Machine-learning estimates, not calculations

[ML-r²SCAN+rVV10] Pnma PdGe(011) on P63/mmc Nb2AlC(0001): separation work = 3.62 J m-2